Estimates, from a fitted model

Columns: ML-estimated characteristic Debye temperature [K]; ML-estimated enthalpy of formation from the elements [eV/atom]; ML-estimated thermal conductivity κ [W/(m K)]; ML-estimated thermal expansion coefficient α [10⁻⁶/K]
Co0.5Zn0.5 is 401, -0.11, 43.7, 14.5
CuSbTe2 is 186, -0.13, 3.47, 15.6
Ba2Sc3P2O2 is 341, -2.19, 1.97, 12.9
Pd6Bi is 222, -0.18, 24.3, 13.3
SI2 is 113, 0.04, 1.28, 32.5
Re0.99Nb0.01N is 429, -0.08, 43.0, 5.8
BaEr2 is 132, -0.01, 5.5, 15.5
InGeS3 is 225, -0.61, 1.89, 11.8
CBr is 168, 0.10, 2.70, 37.3
Sn6V6La is 386, -0.29, 3.03, 10.7
W2Sn is 303, 0.22, 18.7, 6.3
Ba2YCu1.2Zn1.8O6.85 is 365, -2.43, 1.88, 11.7
Ti0.29Ta0.71 is 221, -0.02, 16.3, 7.5
LaSr0.92Ba0.08NiSe4 is 228, -1.58, 0.86, 15.9
Ru3CdN (Pm-3m, #221) is 357, 0.08, 15.9, 8.1
PrSeClO3 is 279, -2.30, 1.44, 17.6